Estimated by a model fitted to DFT

Crystal & Method & Remark & Result \\
\hline
orthorhombic BaMgF4(010) covered by cubic ScPd3(100) & surrogate r2SCAN+rVV10 & this method failed a lab check: work of separation & work of interfacial separation 0.96 J m⁻² \\
rhombohedral PdCoO2(0001) covered by hexagonal MoN(11-20) & surrogate r2SCAN+rVV10 & - & work of interfacial separation 4.42 J m⁻² \\
trirutile ZnSb2O6(100) covered by cubic ScAl3(100) & surrogate r2SCAN+rVV10 & this method failed a lab check: work of separation & work of interfacial separation 3.58 J m⁻² \\
fluorite ThO2(110) covered by hexagonal Zr(10-11) & surrogate r2SCAN+rVV10 & this method failed a lab check: work of separation & work of interfacial separation 1.64 J m⁻² \\
orthorhombic Ir2Si(100) covered by trigonal SiTe2(10-10) & surrogate r2SCAN+rVV10 & - & work of interfacial separation 2.72 J m⁻² \\
orthorhombic HfGeTe4(010) covered by rhombohedral BiFeO3(11-20) & surrogate r2SCAN+rVV10 & - & work of interfacial separation 0.43 J m⁻² \\
I4/mcm Hf2Si(001) on Pnma BaCl2(100) & surrogate r2SCAN+rVV10 & this method failed a lab check: work of separation & work of interfacial separation 0.92 J m⁻² \\
rock-salt LiI(100) covered by cubic Nb3Pt(100) & surrogate r2SCAN+rVV10 & this method failed a lab check: work of separation & work of interfacial separation 0.89 J m⁻² \\
R-3m Cs2O(0001) on Fm-3m PbS(111) & surrogate r2SCAN+rVV10 & - & work of interfacial separation 0.39 J m⁻² \\
rhombohedral BaTiO3(11-20) covered by tetragonal Cr5B3(101) & surrogate r2SCAN+rVV10 & this method failed a lab check: work of separation & work of interfacial separation 2.22 J m⁻² \\
tetragonal Sr4P2O(001) covered by cubic MgTe2(100) & surrogate r2SCAN+rVV10 & - & work of interfacial separation 1.55 J m⁻² \\
rhombohedral RbHoSe2(10-14) covered by hexagonal TaB2(10-11) & surrogate r2SCAN+rVV10 & this method failed a lab check: work of separation & work of interfacial separation 0.85 J m⁻² \\
fcc Au(110) covered by cubic TmAu(111) & surrogate r2SCAN+rVV10 & - & work of interfacial separation 3.41 J m⁻² \\
spinel ZnAl2S4(100) covered by bcc Nb(100) & surrogate r2SCAN+rVV10 & this method failed a lab check: work of separation & work of interfacial separation 2.86 J m⁻² \\
P6222 TaGe2(10-10) on Fm-3m YSe(100) & surrogate r2SCAN+rVV10 & - & work of interfacial separation 1.83 J m⁻² \\
orthorhombic KAuO2(010) covered by tetragonal MnO2(110) & surrogate r2SCAN+rVV10 & - & work of interfacial separation 0.55 J m⁻² \\
trigonal TiTe2(0001) covered by orthorhombic ScSi(111) & surrogate r2SCAN+rVV10 & - & work of interfacial separation 0.84 J m⁻² \\
P63/mmc Zr(10-10) on P4/nmm LaSF(001) & surrogate r2SCAN+rVV10 & this method failed a lab check: work of separation & work of interfacial separation 1.84 J m⁻² \\
P4/mmm CuAu(001) on P63/mmc BaAgSb(0001) & surrogate r2SCAN+rVV10 & this method failed a lab check: work of separation & work of interfacial separation 0.84 J m⁻² \\
cubic ZrRh3(111) covered by hexagonal V2AlC(0001) & surrogate r2SCAN+rVV10 & - & work of interfacial separation 5.91 J m⁻² \\
pyrochlore Gd2Ti2O7(100) covered by cubic Sc3InN(100) & surrogate r2SCAN+rVV10 & this method failed a lab check: work of separation & work of interfacial separation 2.21 J m⁻² \\
Tl(0001)/CaMoO4(112) & surrogate r2SCAN+rVV10 & this method failed a lab check: a work of adhesion's change between two substrates & work of separation (WoS) 0.43 J m⁻² \\
cubic Rb2S(111) covered by cubic TiN(100) & surrogate r2SCAN+rVV10 & this method failed a lab check: work of separation & work of interfacial separation 0.28 J m⁻² \\
Pm-3m CoAl(110) on P63mc InN(11-20) & surrogate r2SCAN+rVV10 & this method failed a lab check: work of separation & work of interfacial separation 2.27 J m⁻² \\